Formula & Symmetry & Case & Functional & Remark & Result \\
\hline
monoclinic NaAl$_7$CuHg$_7$Sb$_7$Te$_8$ & Cc, #9 & - & an ML model of an optimally tuned hybrid with spin-orbit coupling & - & predicted band gap 0.87 eV \\
non-crystalline SiLaAlO$_x$N$_y$ (Si:La:Al = 79:17:4, O:N = 40:60) & - & - & ML-r2SCAN with HSE06's shift & a learned potential made the glass; this method failed a lab check & predicted Tauc gap 4.62 eV \\
LiTaGe2 & P4/mmm & (101) surface & ML-PBEsol & - & work function 3.97 eV \\
CoCr2TeO6 & R3 & - & ML-r2SCAN+U & - & mean electron effective mass 2.34 m_e \\